Formula; Symmetry; Theory; Bulk elastic modulus [GPa]
TaFe3Ir4Sb4; P-1; ML-r²SCAN; 155